Machine-learning estimates for real and hypothetical materials.

- AlBeRb₃Si₂O₈ in P2₁2₁2, #18: ML-DFT-r2SCAN optical dielectric constant 2.51
- CaYAsS in R3m: ML-DFT-HSE06 optical dielectric constant 7.50